## film of Nb₅N₆(0001) on ZrOS(110)
ML-r2SCAN+rVV10 with HSE06 band edges results
remark: this method failed a lab check
barrier height Φ_Bn: 0.64 eV